Surrogate-model predictions

Task: estimate the ML-r2SCAN result for In_int(+1) in HfO2 (polar orthorhombic).
Answer: energy barrier for diffusion (excluding formation) 1.67 eV

Task: estimate the ML-estimated HSE06 result for the nearest-neighbour configuration of the F-on-O substitution and one Li atom in place of a host Al atom in α-Al2O3 [R-3c] (remark: shallow levels aren't counted).
Answer: position of the +1/0 level above the VBM 0.88 eV